ML estimates for real and hypothetical materials (not calculations)

[ML-r2SCAN+rVV10] monolayer Bi2Se3 on Cu(110): unrelaxed interfacial cleavage energy = 1.64 J m-2
[ML-r2SCAN+rVV10] orthorhombic Ga2Sr2O5 (Pbam), (210) surface, from the bulk band edges: ionization potential (IP) = 5.02 eV